Machine-learning estimates for materials that may not exist

monoclinic ordered SiTe₀.₅S₁.₅ (space group No. 14) by ML-r2SCAN+rVV10 → formation energy from the elements -0.54 eV per atom